Properties predicted by machine learning for real and hypothetical materials.

ML-r²SCAN run on Mo2FeCrSe4S4 [P21212, #18] finished: hole mass = 1.8 m_e